Estimated by a model fitted to DFT

ML-predicted HSE06 gives the first-neighbour pair formed by a vacant Ga site and Li substituting for Ga in wurtzite GaN an energy lowering upon pairing, Li_Ga(-1) + v_Ga(+1) → Li_Ga–v_Ga(0) of 1.72 eV. estimated HSE06 predicts that the first-neighbour pair formed by an interstitial Si atom and the O_i defect in zinc-blende SiGe (space group F-43m) (an ordered alloy) has a binding energy of the neutral pair of 0.91 eV. ML-HSE06 gives W substituting for Ga immediately neighbouring the Al-on-Ga substitution in monoclinic Ga2O3 an equilibrium binding energy at the conduction band's bottom of -0.04 eV. ML-estimated HSE06 gives P at a Si site next to a Te_C substitution in 4H-SiC a pair binding energy (P_Si(+1) + Te_C(0) + 2 e⁻ → P_Si–Te_C(-1)) of 0.91 eV. surrogate HSE06 predicts that the K_i defect and the La_Mg substitutional defect on neighbouring sites in rock-salt MgO has a binding energy for all-neutral constituents of 0.01 eV. estimated HSE06 gives an empty B lattice site immediately neighbouring Zn occupying one B site in cubic BN a binding energy (positive if they attract) (between neutral defects) of 1.66 eV. ML-predicted HSE06 predicts that a complex of the Cd_Zn substitutional defect and substitutional Cu on the Zn site at nearest-neighbour separation in wurtzite ZnO has a binding energy in the neutral charge state of 0.12 eV. surrogate HSE06 predicts that Lu on Al's site next to Sn on Al's site in α-Al2O3 has an association energy for Lu_Al(0) + Sn_Al(-1) + e⁻ → Lu_Al–Sn_Al(-2) of 0.46 eV.